Output of a DFT surrogate for possibly hypothetical materials:

(0 0 1)-oriented Ca8Mg3Co2SnP surface (P4mm, #99)
functional: ML-DFT-r2SCAN
ΔE_H2O* (r2SCAN): -0.77 eV